Estimated by a model fitted to DFT

Formula  Theory  Remark  Work of separation [J/m2]
Fm-3m Au(111) on Ia-3 In2O3(100)  estimated r2SCAN+rVV10  this method failed a lab check: work of separation  1.1
bcc W(111)/AuZn(111) interface  estimated r2SCAN+rVV10  -  4.2
LaTe(100)/ZnSnSb<sub>2</sub>(100) interface  estimated r2SCAN+rVV10  this method failed a lab check: work of separation  0.8
ZrRu(100)/Sc<sub>5</sub>Si<sub>3</sub>(10-10) interface  estimated r2SCAN+rVV10  -  4.7
Pt<sub>2</sub>B(0001)/Ba<sub>3</sub>V<sub>2</sub>O<sub>8</sub>(0001) interface  estimated r2SCAN+rVV10  this method failed a lab check: work of separation  0.6
Ni(001)–scheelite-structured SrMoO<sub>4</sub>(112) interface  estimated r2SCAN+rVV10  this method failed a lab check: a work of adhesion's change between two substrates  1.1
Nb(110)–rhenium trioxide-structured ReO<sub>3</sub>(110) interface  estimated r2SCAN+rVV10  this method has passed no lab check, and failed one on pairs that react  3.4
YB<sub>12</sub>(110)/rhombohedral LaAlO<sub>3</sub>(11-20) interface  estimated r2SCAN+rVV10  this method failed a lab check: work of separation  2.4
Ga<sub>2</sub>Se<sub>3</sub>(010)/AgCuS(010) interface  estimated r2SCAN+rVV10  -  0.6
LaMg<sub>3</sub>(110)/β-W(110) interface  estimated r2SCAN+rVV10  -  3.3
RhSi(111)/SrZnO<sub>2</sub>(100) interface  estimated r2SCAN+rVV10  this method failed a lab check: work of separation  1.5
VIr<sub>3</sub>(110)/Na(100) interface  estimated r2SCAN+rVV10  -  2
Ti<sub>5</sub>Te<sub>4</sub>(100)/NiSi(111) interface  estimated r2SCAN+rVV10  -  1.3
LaZn<sub>5</sub>(0001)/Fe<sub>4</sub>N(100) interface  estimated r2SCAN+rVV10  -  3.5
Ta(110)–CuAl2-structured Ta<sub>2</sub>Si(101) interface  estimated r2SCAN+rVV10  this method has passed no lab check, and failed one on pairs that react  4.4
HoMg(100)/YbIn(100) interface  estimated r2SCAN+rVV10  -  2.7
Sb(0001)/PtGe(001) interface  estimated r2SCAN+rVV10  -  0.8
BaHCl(001)/PbSe(111) interface  estimated r2SCAN+rVV10  -  0.2
Pt(111)/RbNdSe<sub>2</sub>(10-11) interface  estimated r2SCAN+rVV10  this method failed a lab check: work of separation  1.2
YB<sub>4</sub>(100)/WB<sub>2</sub>(0001) interface  estimated r2SCAN+rVV10  -  3.2
ErAs(100)/Hf<sub>2</sub>Si(211) interface  estimated r2SCAN+rVV10  -  2
PtCoO<sub>2</sub>(0001)/NaCl(100) interface  estimated r2SCAN+rVV10  this method failed a lab check: work of separation  1.1
Fm-3m Ag(110) on P6/mmm TiB2(10-11)  estimated r2SCAN+rVV10  -  2.2
ScAl<sub>3</sub>(111)/Ti(0001) interface  estimated r2SCAN+rVV10  -  3.8
Ir<sub>2</sub>Si(001)/LuS(100) interface  estimated r2SCAN+rVV10  -  2.8
Ba(110) on Ti-ended CaTiO3(010) (orthorhombic perovskite structure)  estimated r2SCAN+rVV10  this method failed a lab check: a work of adhesion's change between two substrates  1.6
BaMoO<sub>3</sub>(100)/Pt<sub>2</sub>Si(100) interface  estimated r2SCAN+rVV10  -  1.8
P63/mmc Pt2Si3(0001) on Cmcm YGe(111)  estimated r2SCAN+rVV10  -  2.3
Pm-3m BaNbO3(110) on Fm-3m PtSn2(111)  estimated r2SCAN+rVV10  -  0.9
Fddd TiGe2(111) on Pm-3n V3Sn(100)  estimated r2SCAN+rVV10  -  3.4
BaPd(010)/LaH<sub>2</sub>(110) interface  estimated r2SCAN+rVV10  -  0.9
P63/mmc Nb2GaC(0001) on Pm-3m BaSnO3(110)  estimated r2SCAN+rVV10  this method failed a lab check: work of separation  3.7